Estimated by a model fitted to DFT

With ML-estimated r2SCAN+rVV10, we obtain for P6/mmm TaB2(10-11) on Pnma HfSi(110) a separation work of 2.75 J/m².